Crystal, Symmetry, Theory, Effective mass of holes [m0]
Be₂MgTe₂Se, P3m1, ML-r2SCAN+rVV10, 0.59
CeNaCsBr₆, P3̄1c, ML-r2SCAN+rVV10, 14.0
RuGaLi₄S₆, I422, ML-r2SCAN meta-GGA, 1.32
Co₂CdMgF₈, Cmmm, ML-r2SCAN+U+rVV10, 19.0